Predictions of a model fitted to DFT for materials that may not exist (not calculations):

tetragonal PbTiO₃(100) with an Ir₂P(100) overlayer / ML-r2SCAN+rVV10 (remark: this method failed a lab check) / work of separation: 2.58 J/m²
Ti₃Al(10-10) with a Sb₂S₃(100) overlayer, lattice match 2 / ML-r2SCAN+rVV10 (remark: this method failed a lab check) / work of separation: 3.15 J/m²
I-42m Cu2ZnGeS4(001) on I-42d CuInS2(110) / ML-r2SCAN+rVV10 (remark: this method failed a lab check) / work of separation: 0.73 J/m²
RuGe(100) with a Th(100) overlayer / ML-r2SCAN+rVV10 (remark: this method failed a lab check) / work of separation: 3.64 J/m²
Fm-3m SrO(100) on P63/mmc PtSb(10-10) / ML-r2SCAN+rVV10 (remark: this method failed a lab check) / work of separation: 0.53 J/m²
YScO₃(100) with a Ta₂AlC(0001) overlayer / ML-r2SCAN+rVV10 (remark: this method failed a lab check) / work of separation: 2.30 J/m²
Pnma Co2Si(101) on Fd-3m C(111), fit 2 / ML-r2SCAN+rVV10 (remark: this method failed a lab check) / work of separation: 5.65 J/m²
ZnCl₂(010) with a KYS₂(10-14) overlayer / ML-r2SCAN+rVV10 (remark: this method failed a lab check) / work of separation: 0.69 J/m²
Dy₂O₃(110) with a Ga₂AsP(100) [zincblende (110)] overlayer / ML-r2SCAN+rVV10 (remark: this method failed a lab check) / work of separation: 1.41 J/m²
Cu(110) with a HfIr₃(100) overlayer, lattice match 3 / ML-r2SCAN+rVV10 (remark: this method failed a lab check) / work of separation: 4.10 J/m²
P42/mnm MnF2(101) on P63mc ZnO(0001)B, fit 2 / ML-r2SCAN+rVV10 (remark: this method failed a lab check) / work of separation: 1.38 J/m²
CsICl₂(01-12) with a KYS₂(10-14) overlayer / ML-r2SCAN+rVV10 (remark: this method failed a lab check) / work of separation: 0.31 J/m²